Estimates for ideal, clean interfaces

With ML-estimated r²SCAN+rVV10, we obtain for a rhombohedral RbLaO$_2$ (10-14)/monoclinic TiS$_3$ (001) stack a work of separation of 0.5 J/m².

Calculations on P63/mmc Nd(0001) on Pm-3m NdZn(111) with ML-estimated r²SCAN+rVV10 yield a work of separation of 2.1 J/m².

With ML-estimated r²SCAN+rVV10, we obtain for P63/mcm Hf5Ge3(10-11) on Im-3m Fe(110) a work of separation of 3.7 J/m².

Calculations on a fcc Pd (100)/cubic Cu$_3$TaSe$_4$ (110) stack with ML-estimated r²SCAN+rVV10 (remark: this method failed a lab check: work of separation) yield a work of separation of 1.6 J/m².

With ML-estimated r²SCAN+rVV10, we obtain for a L12 CuAu$_3$ (110)/TiSi$_2$ (010) (Cmcm) stack a work of separation of 2.9 J/m².

With ML-estimated r²SCAN+rVV10, we obtain for a cubic Rb$_2$O (110)/orthorhombic Li$_2$PdO$_2$ (001) stack a work of separation of 0.9 J/m².

Calculations on P-31c Ti3O(10-11) on P63/mmc Nb2AlC(0001) with ML-estimated r²SCAN+rVV10 yield a work of separation of 4.1 J/m².

With ML-estimated r²SCAN+rVV10, we obtain for a C15 YNi$_2$ (100)/rhombohedral Sb$_2$TeSe$_2$ (0001) stack (remark: this method failed a lab check: work of separation) a work of separation of 2.3 J/m².

Calculations on an orthorhombic PtSi (101)/cubic CoSi$_2$ (110) stack with ML-estimated r²SCAN+rVV10 yield a work of separation of 3.3 J/m².

With ML-estimated r²SCAN+rVV10, we obtain for a cubic SrTiO$_3$ (110)/cubic Ge (100) stack a work of separation of 1 J/m².

Calculations on the rock salt-structured MgO (110)/Ce (111) interface with ML-estimated r²SCAN+rVV10 (remark: this method failed a lab check: a work of adhesion's change between two substrates) yield a work of separation of 2.3 J/m².

With ML-estimated r²SCAN+rVV10, we obtain for a C40 NbGe$_2$ (0001)/cubic SrO (100) stack (remark: this method failed a lab check: work of separation) a work of separation of 1 J/m².

With ML-estimated r²SCAN+rVV10, we obtain for a trigonal SrGeTeO$_6$ (0001)/tetragonal BaAu$_2$O$_4$ (110) stack a work of separation of 1 J/m².

Calculations on a tetragonal Ti$_2$N (111)/tetragonal PtS (101) stack with ML-estimated r²SCAN+rVV10 (remark: this method failed a lab check: work of separation) yield a work of separation of 3.5 J/m².

Calculations on an orthorhombic IrGe (101)/orthorhombic CuTe (001) stack with ML-estimated r²SCAN+rVV10 yield a work of separation of 0.7 J/m².

Calculations on Im-3m Fe(100) on R32 Ni3S2(01-12) with ML-estimated r²SCAN+rVV10 yield a work of separation of 3.4 J/m².